TaSi$_{2}$(0001) on AgYTe$_{2}$(001)
functional: ML-r2SCAN+rVV10 with HSE06 band edges
remark: this method failed a lab check
Schottky barrier Φ$_{n}$: 0.54 eV

amorphous Si69Ta31 oxide
functional: ML-r2SCAN
remark: a learned potential made the glass
estimated bandgap with tail states: 4.17 eV

amorphous Si76Zr16B8 oxynitride with 23% N
functional: ML-r2SCAN+rVV10
remark: a learned potential made the glass
mass density: 2.86 g/cc

YCuOSe (space group P4/nmm)
functional: ML-r2SCAN
static dielectric constant ε$_{0}$: 19.3

Ba$_{2}$InSbO$_{6}$ (space group #41)
functional: ML-HSE06
estimated bandgap energy: 2.53 eV

NaSn (space group #166)
functional: ML-r2SCAN, quasi-harmonic to first order
average linear CTE at 300 K (r2SCAN): 29.5 ppm/°C

Na$_{2}$CrReO$_{6}$ (space group #14)
functional: ML-r2SCAN
estimated bandgap energy: 0.57 eV

Rh$_{2}$P(100) on Cu$_{2}$HgSiS$_{4}$(010)
functional: ML-r2SCAN+rVV10 with HSE06 band edges
remark: this method failed a lab check
Schottky barrier Φ$_{n}$: 0.66 eV

amorphous Fe$_{80}$K$_{13}$Co$_{7}$
functional: ML-r2SCAN
remark: a learned potential made the glass
ΔE$_{f}$: 0.23 eV per atom

YbAu$_{2}$(102) slab (space group #139)
functional: ML-RPBE
RPBE ΔE$_{ads}$(*O): 0.33 eV

Sr$_{2}$ZnSiS$_{5}$(001) slab (space group #129)
functional: ML-r2SCAN
γ$_{surf}$: 0.46 J/m2

Ca$_{2}$(SeO$_{4}$)(OH)$_{2}$ (space group #8)
functional: ML-r2SCAN
electron effective mass: 0.57 m_e

Ca$_{6}$Ga (space group #12)
functional: ML-r2SCAN
plasma frequency: 2.49 eV

P63/mmc Zn(0001) on F-43m InAs(110), fit 2
functional: ML-r2SCAN+rVV10 with HSE06 band edges
remark: this method failed a lab check
Schottky barrier Φ$_{n}$: -0.34 eV

a-La$_{0.9}$Y$_{0.1}$O$_{1.09}$N$_{0.27}$–SiGe$_{3}$ interface
functional: ML-r2SCAN with hybrid band edges
remark: a learned potential made the glass; this method failed a lab check
CBO (insulator − the semiconductor): 1.48 eV

K$_{3}$Tl(TeO$_{3}$)$_{2}$ (space group #147), diffusion of interstitial Te, ion charge: 2, path: the easiest
functional: ML-HSE06 on a learned potential's paths
diffusion barrier: 0.65 eV

MoTc$_{2}$P$_{12}$ (space group #15)
functional: ML-r2SCAN
modulus of rigidity: 128 GPa

AlLa$_{2}$O$_{4}$(111) slab (space group #227)
functional: ML-r2SCAN
γ$_{surf}$: 0.63 J/m2

TbHg(100)/Ba$_{2}$HfS$_{4}$(001) junction
functional: ML-r2SCAN+rVV10
remark: this method failed a lab check
ideal work of separation (W$_{sep}$): 1.33 J/m2

amorphous 50In$_{2}$O$_{3}$-38.7TeO$_{2}$-6.5Sc$_{2}$O$_{3}$-4.8Ga$_{2}$O$_{3}$ (mol%)
functional: ML-r2SCAN+rVV10
remark: a learned potential made the glass
E: 88 GPa

In0.9375Ga0.0625As/InSb on InAs(001)
functional: ML-HSE06+SOC
remark: this method failed a lab check
VBO (first layer − the second layer): -0.91 eV

amorphous Si47B39Al14 oxynitride with 31% N
functional: ML-r2SCAN
remark: a learned potential made the glass
DC dielectric constant: 5.08

Al (space group P63/mmc), dilute Si solute
functional: ML-r2SCAN
enthalpy of solution from the pure element: 0.67 eV

Sc6FeP2 (space group P-62m), (11-21) surface
functional: ML-r2SCAN
γ$_{surf}$: 1.30 J/m2